{"formula": "Sb3Ni on top of amorphous SiO2", "xc": "ML-DFT-r2SCAN", "remark": "a learned potential made the glass", "unrelaxed work of separation [J/m^2]": 0.0}
{"formula": "La2Sb on GaN(000-1)", "xc": "ML-r2SCAN with HSE06 band edges", "remark": "this method failed a lab check", "electron injection barrier [eV]": 1.0}
{"formula": "Ge0.38As0.18Se0.44 glass", "xc": "ML-DFT-r2SCAN", "remark": "a learned potential made the glass", "static dielectric constant ε0": 15}
{"formula": "Gd6H6C12N7Cl9", "sg": "Cm", "xc": "ML-DFT-r2SCAN", "estimated Eg [eV]": 2.3}
{"formula": "Fddd TiSi2(001) on Pm-3m ZrRu(110)", "xc": "ML-r2SCAN+rVV10", "remark": "this method failed a lab check", "W_sep [J/m^2]": 4.1}
{"formula": "Rh4Y2Ge3As", "sg": "P4mm", "xc": "ML-DFT-r2SCAN", "modulus of rigidity [GPa]": 61}
{"formula": "Sn17InTa36C18", "sg": "P-6m2", "xc": "ML-DFT-r2SCAN", "modulus of rigidity [GPa]": 82}
{"formula": "CrScMgS4", "sg": "Imma", "case": "neutral point defect V_{S}, in the sulfur-rich limit", "xc": "ML-DFT-HSE06", "E_form [eV]": 3.7}